Estimated by a model fitted to DFT

| crystal | theory | remark | interfacial work of separation [J m⁻²] |
|---|---|---|---|
| film of CaWO4(001) [I4_1/a] on TcP3(100) [Pnma] | ML-r2SCAN+rVV10 | - | 0.3 |
| film of Ni5Ge3(100) [C2] on TmIn3(100) [Pm-3m] | ML-r2SCAN+rVV10 | - | 3.03 |
| film of TiO(201) [C2/m] on NbRh3(100) [Pm-3m] | ML-r2SCAN+rVV10 | - | 3.59 |
| film of ThNi2(10-10) [P6/mmm] on YCuS2(101) [Pnma] | ML-r2SCAN+rVV10 | this method failed a lab check: work of separation | 2.39 |
| film of W(110) [Im-3m] on RbPrSe2(10-11) [R-3m] | ML-r2SCAN+rVV10 | this method failed a lab check: work of separation | 1.1 |
| P63/mcm Ti5Si3(10-10) on Pm-3n Nb3Au(110) | ML-r2SCAN+rVV10 | - | 4.77 |
| film of GaF3(10-14) [R-3c] on SrZrN2(10-14) [R-3m] | ML-r2SCAN+rVV10 | - | 1.1 |
| film of LaMg(110) [Pm-3m] on SrTl(111) [Pm-3m] | ML-r2SCAN+rVV10 | - | 1.39 |